{"compound": "BiSi3Te6", "space_group": "R-3", "method": "ML-HSE06+D3", "estimated E_gap [eV]": 1.5}
{"compound": "Mg3Ag5F12", "space_group": "P-62m", "method": "ML-HSE", "estimated E_gap [eV]": 0.0}
{"compound": "Sb2SiSe4", "space_group": "P42/m, tetragonal", "method": "ML-HSE", "estimated E_gap [eV]": 1.7}
{"compound": "Ta4GeC2S", "space_group": "P-6m2, hexagonal", "method": "ML-HSE", "estimated E_gap [eV]": 0.0}
{"compound": "La2AlZnGa2Cu4", "space_group": "Cmm2", "method": "ML-HSE", "estimated E_gap [eV]": 0.0}
{"compound": "Ba3(PO4)2", "space_group": "R-3", "method": "ML-HSE", "estimated E_gap [eV]": 7.1}
{"compound": "BaTm2MnHPO2F2", "space_group": "R3m, rhombohedral", "method": "ML-HSE", "remark": "4f levels left out", "estimated E_gap [eV]": 2.1}
{"compound": "CdMgTe2", "space_group": "P-4m2", "method": "ML-G0W0 with spin-orbit coupling", "estimated E_gap [eV]": 2.6}
{"compound": "KNi2P2", "space_group": "R-3m, rhombohedral", "method": "ML-HSE", "estimated E_gap [eV]": 0.0}
{"compound": "Fr3Mn2Cl7", "space_group": "I4/mmm, tetragonal", "method": "ML-HSE", "estimated E_gap [eV]": 5.3}
{"compound": "In2CoCu2AgTe6", "space_group": "P-1", "method": "ML-HSE", "estimated E_gap [eV]": 0.4}
{"compound": "Mg7VInRh7Sb16", "space_group": "P1, triclinic", "method": "ML-HSE", "estimated E_gap [eV]": 0.0}
{"compound": "P2H31C18N7O4", "space_group": "P1, triclinic", "method": "ML-HSE", "estimated E_gap [eV]": 4.7}
{"compound": "MoFe8S7O32", "space_group": "P1", "method": "ML-HSE", "estimated E_gap [eV]": 2.2}
{"compound": "TiGaGe", "space_group": "Fdd2, orthorhombic", "method": "ML-HSE", "estimated E_gap [eV]": 0.0}
{"compound": "Hg2PbSe2F2", "space_group": "Fmm2, orthorhombic", "method": "ML-HSE", "estimated E_gap [eV]": 2.2}
{"compound": "In2TeSe4", "space_group": "I4/m, tetragonal", "method": "ML-HSEsol", "estimated E_gap [eV]": 2.0}
{"compound": "In3H4F5", "space_group": "C2/c", "method": "ML-HSE", "estimated E_gap [eV]": 2.6}
{"compound": "BaMgRu2O8", "space_group": "P-3", "method": "ML-HSE", "estimated E_gap [eV]": 2.5}
{"compound": "SmBi4Sb2S11", "space_group": "P1", "method": "ML-G0W0 with spin-orbit coupling", "remark": "4f levels left out", "estimated E_gap [eV]": 1.1}
{"compound": "NaCdAsO4", "space_group": "Cmcm", "method": "ML-HSE", "estimated E_gap [eV]": 3.7}
{"compound": "EuCCl5", "space_group": "Pnma, orthorhombic", "method": "ML-HSE", "estimated E_gap [eV]": 3.1}
{"compound": "Sc15Nb2Ag2H12", "space_group": "R-3m, rhombohedral", "method": "ML-HSE", "estimated E_gap [eV]": 0.0}
{"compound": "Ta9Ti4Ag3Te4S18", "space_group": "Pmma, orthorhombic", "method": "ML-HSE", "estimated E_gap [eV]": 0.1}
{"compound": "SnGePb", "space_group": "P63mc, hexagonal", "method": "ML-HSE", "estimated E_gap [eV]": 0.0}
{"compound": "Pr2(CN2)3", "space_group": "C2/m, monoclinic", "method": "ML-HSE", "remark": "4f levels left out", "estimated E_gap [eV]": 3.5}
{"compound": "NiCuAuIn", "space_group": "Pmmm, orthorhombic", "method": "ML-HSE", "estimated E_gap [eV]": 0.0}
{"compound": "Ca3CrN4", "space_group": "Cm", "method": "ML-GW (G₀W₀@r²SCAN)", "estimated E_gap [eV]": 2.6}
{"compound": "Hf2ZrSiO8", "space_group": "R-3, rhombohedral", "method": "ML-G0W0 with spin-orbit coupling", "estimated E_gap [eV]": 6.2}
{"compound": "CuZnFeSnS4", "space_group": "I-4, tetragonal", "method": "ML-HSE", "estimated E_gap [eV]": 1.6}
{"compound": "Ba2ZnTe2F2", "space_group": "P-4m2, tetragonal", "method": "ML-HSE", "estimated E_gap [eV]": 2.4}
{"compound": "AuLa7Ta8F48", "space_group": "R-3, rhombohedral", "method": "ML-HSE", "estimated E_gap [eV]": 1.5}